Estimated by a model fitted to DFT

| formula | symmetry | case | method | result |
|---|---|---|---|---|
| As1 Ga1 | - | Ga_As-Sb_Ga complex | surrogate DFT-HSE06 | binding energy (positive if they attract) (Fermi level at mid-gap) 1.8 eV |
| α-Al2O3 | R-3c | Mn on Al's site next to Si on Al's site | ML-predicted DFT-HSE06 | binding energy (positive if they attract) (Mn_Al(0) + Si_Al(+1) → Mn_Al–Si_Al(+1)) 0.18 eV |
| diamond cubic Si | Fd-3m | Pd on Si's site next to Pd on Si's site | surrogate DFT-HSE06 | binding energy (positive if they attract) (Pd_Si(-1) + Pd_Si(0) → Pd_Si–Pd_Si(-1)) 1.25 eV |
| Mg1 O1 | - | Ag_Mg-Hᵢ complex | ML-estimated DFT-HSE06 | binding energy (positive if they attract) (Fermi level at the valence band's top) -0.17 eV |
| rutile GeO2 | P42/mnm | Lu on Ge's site next to interstitial N | ML-predicted DFT-HSE06 | binding energy (positive if they attract) (Lu_Ge(-1) + N_i(-1) → Lu_Ge–N_i(-2)) -0.04 eV |
| cubic diamond (C) | - | Be_C-Kᵢ complex | ML-DFT-HSE06 | binding energy (positive if they attract) (Be_C(-2) + K_i(+1) → Be_C–K_i(-1)) 3.01 eV |
| Hf1 O4 Si1 | I4₁/amd | V_O-Kᵢ complex | estimated DFT-HSE06 | binding energy (positive if they attract) (v_O(-2) + K_i(-1) → v_O–K_i(-3)) 2 eV |
| 4H-SiC | P63mc | Co on Si's site next to Mg on Si's site | estimated DFT-HSE06 | binding energy (positive if they attract) (Co_Si(-1) + Mg_Si(-2) → Co_Si–Mg_Si(-3)) -0.75 eV |